Task: estimate the ML-r2SCAN+rVV10 result for 46.2SnO₂·18.3Al₂O₃·35.5ZnO glass (remark: a learned potential made the glass).
Answer: mass per unit volume 5.4 g/cm³

Task: estimate the ML-r²SCAN result for Cu₇₅Al₁₈B₇ glass (remark: a learned potential made the glass).
Answer: mass per unit volume 7.4 g/cm³

Q: What does ML-r2SCAN+rVV10 give for amorphous Sn54Zn28Ge18 oxide (remark: a learned potential made the glass)?
A: The mass per unit volume is 6.0 g/cm³.

Task: estimate the ML-r²SCAN result for Fe₁₇Al₁₄Si₆₉ glass (remark: a learned potential made the glass).
Answer: mass per unit volume 4.1 g/cm³

Q: What does ML-r2SCAN+rVV10 give for Sb₁₄P₃₁Te₅₅ glass (remark: a learned potential made the glass)?
A: The mass per unit volume is 5.1 g/cm³.

Task: estimate the ML-r2SCAN+rVV10 result for Ba₀.₆₈La₀.₃₂O₀.₉₉₄N₀.₁₁ glass (remark: a learned potential made the glass).
Answer: mass per unit volume 5.6 g/cm³

Task: estimate the ML-r2SCAN+rVV10 result for 63.9Al₂O₃·19.7SiO₂·16.4SrO glass (remark: a learned potential made the glass).
Answer: mass per unit volume 3.2 g/cm³

Task: estimate the ML-r2SCAN+rVV10 result for Ge₁₂As₄₅Te₄₃ glass (remark: a learned potential made the glass).
Answer: mass per unit volume 5.2 g/cm³

Task: estimate the ML-r2SCAN+rVV10 result for Hf₀.₄₃Al₀.₂₉Zr₀.₂₃Si₀.₀₅O₁.₃₂₆N₀.₃₅₃ glass (remark: a learned potential made the glass).
Answer: mass per unit volume 6.8 g/cm³

Task: estimate the ML-r2SCAN+rVV10 result for amorphous Ge36Nb35Se29 (remark: a learned potential made the glass).
Answer: mass per unit volume 6.2 g/cm³

Task: estimate the ML-r2SCAN+rVV10 result for 66La₂O₃·34In₂O₃ glass (remark: a learned potential made the glass).
Answer: mass per unit volume 6.4 g/cm³

Task: estimate the ML-r2SCAN+rVV10 result for Sc₅₂Mo₃₅Ge₁₃ glass (remark: a learned potential made the glass).
Answer: mass per unit volume 5.5 g/cm³

Q: What does ML-r2SCAN+rVV10 give for Sn₄₀Se₆₀ glass (remark: a learned potential made the glass)?
A: The mass per unit volume is 5.3 g/cm³.

Q: What does ML-r²SCAN give for Cu₈₀Co₁₂Si₈ glass (remark: a learned potential made the glass)?
A: The mass per unit volume is 8.5 g/cm³.

Q: What does ML-r2SCAN+rVV10 give for amorphous Zn44As33Mg23 oxide (remark: a learned potential made the glass)?
A: The mass per unit volume is 4.6 g/cm³.

Task: estimate the ML-r2SCAN+rVV10 result for amorphous Si39Zr25B20La16 oxynitride with 42% N (remark: a learned potential made the glass).
Answer: mass per unit volume 4.2 g/cm³